About these data: all values are estimated by a machine-learned model of the named method and are neither calculated nor measured. Some random noise has been added.

Next is a vacant O site and C at a site normally held by O on neighbouring sites in Y2O3 (Ia-3), where surrogate HSE06 puts the binding energy (cost of moving the two defects far apart, all species neutral) at 3.4 eV.
For reference, the surrogate HSE06 neutral-pair binding energy (positive when the pair is more stable than its separate neutral parts) for the nearest-neighbour configuration of H at a site normally held by Mo and O at a site normally held by Mo in monolayer MoTe2 is 0.9 eV.
Density functional theory with surrogate HSE06 puts the pair binding energy for interstitial Ta paired with an interstitial Ag atom at nearest-neighbour distance in HfZrO4 (remark: all defects neutral) at about 0.1 eV.
Note on As at a site normally held by La paired with C on the O sublattice at nearest-neighbour distance in hexagonal La2O3: neutral-pair binding energy (positive when the pair is more stable than its separate neutral parts) with surrogate HSE06 is 4.4 eV.
For the neutral-pair binding energy (positive when the pair is more stable than its separate neutral parts) of a defect pair in silicon with Li at an interstitial site next to an interstitial Zr atom, surrogate HSE06 yields 0.67 eV.
Checked the surrogate HSE06 association energy (energy released on pairing, with all species neutral) for Ba substituting for Al and a single Al vacancy on neighbouring sites in θ-Al2O3 and got 3.5 eV.
Checked the surrogate r2SCAN relaxed work of separation (impurity left on the energetically preferred surface) for MgF2(101) (rutile structure) coated with Tl(0001), with 9.8e14 F atoms per square centimetre at the boundary (remark: not checked against measurements) and got about 0.7 J/m².
This section concerns a single C atom replacing Si at the interface of Ir2Si (Co2Si type) on Si(111) (remark: an idealized interface), whose segregation energy (best interface site versus semiconductor bulk, negative values favour pile-up) in surrogate r2SCAN is -0.92 eV.
In the surrogate r2SCAN description of an extra Co atom between lattice sites at the buried interface of IrSi-covered Si(110) (remark: an idealized interface), the interface segregation energy is about -1.6 eV.
For a film of Fe(110) on Zr-ended ZrB2(0001) (aluminium diboride structure) with 3.8 atoms of F per square nanometre at the interface (remark: not checked against measurements), surrogate r2SCAN gives the relaxed adhesion energy (work per area to split the interface, minimized over which surface keeps the impurity) as 2.3 J/m2.
For a film of Co(0001) on La2O3(0001) (A-type sesquioxide structure) with H at a dose of 7.5e14 cm^-2 at the interface (remark: this method failed a lab check: a work of adhesion's change between two substrates), the surrogate r2SCAN+rVV10 relaxed work of separation is 0.8 J/m2.
Modelling a pair of adjacent defects in germanium comprising one Ca atom in place of a host Ge atom and an interstitial Hf atom with surrogate HSE06, one finds that the pairing energy (isolated neutral defects minus neutral pair, positive if bound) is 2.10 eV.
